Estimates for ideal, clean interfaces

{"compound": "TaN(10-11) [P-62m]/tetragonal FePt(101) interface", "method": "estimated r²SCAN+rVV10", "work of interfacial separation [J/m²]": 2.8}
{"compound": "fcc Rh(110)/orthorhombic Cr3C2(001) interface", "method": "estimated r²SCAN+rVV10", "work of interfacial separation [J/m²]": 5.3}
{"compound": "fcc Pd(110)/tetragonal ZnF2(110) interface", "method": "estimated r²SCAN+rVV10", "remark": "this method failed a lab check: work of separation", "work of interfacial separation [J/m²]": 0.8}
{"compound": "rhombohedral PdCoO2(01-12)/tetragonal CdAs2(100) interface", "method": "estimated r²SCAN+rVV10", "remark": "this method failed a lab check: work of separation", "work of interfacial separation [J/m²]": 1}
{"compound": "C15 ZrW2(100)/tetragonal BaWO4(001) interface", "method": "estimated r²SCAN+rVV10", "remark": "this method failed a lab check: work of separation", "work of interfacial separation [J/m²]": 1.8}
{"compound": "hexagonal Co(0001)/cubic ScNiBi(110) interface", "method": "estimated r²SCAN+rVV10", "remark": "this method failed a lab check: work of separation", "work of interfacial separation [J/m²]": 2.8}
{"compound": "Pb(111) on top of NiSi(111) (MnP structure)", "method": "estimated r²SCAN+rVV10", "remark": "this method has passed no lab check, and failed one on pairs that react", "work of separation (WoS) [J/m²]": 1.5}
{"compound": "Ni(111) on BN(0001) (layered boron nitride structure)", "method": "estimated r²SCAN+rVV10", "remark": "this method failed its lab check", "work of separation (WoS) [J/m²]": 0.4}